Machine-learning estimates, not calculations

germanium, interstitial Nb with charge 0 by ML-predicted r2SCAN => migration barrier 1.62 eV
SiC (space group P63mc), S migration by the vacancy mechanism, 4H, on Si's site, paired with a vacancy of Si, charge +2 by ML-estimated HSE06 => long-range migration barrier 6.72 eV
YOF, interstitial Sn atom with charge +4, rhombohedral by ML-estimated r2SCAN => migration enthalpy 2.69 eV
rutile TiO2, diffusing Ni interstitials in charge state 0 by ML-estimated r2SCAN => rate-limiting migration barrier 0.58 eV